Surrogate-model predictions

We ran ML-r²SCAN+rVV10 on the interface between Co(0001) and PbO(001) (remark: this method failed a lab check: a work of adhesion's change between two substrates) and found that its ideal work of separation (W_sep) is 1.04 J/m2.
We ran ML-r²SCAN+rVV10 on C2/m NbAs2(20-1) on P-3m1 Nd2O2Se(0001) (remark: this method failed a lab check: work of separation) and found that its separation work is 0.92 J/m2.
We ran ML-r²SCAN+rVV10 on a film of HgIn(11-20) on Mg(0001) and found that its separation work is 1.25 J/m2.
When Im-3m Ta(110) on P-3m1 SrMg2Sb2(10-11) is calculated with ML-r²SCAN+rVV10 (remark: this method failed a lab check: work of separation), the separation work is 1.58 J/m2.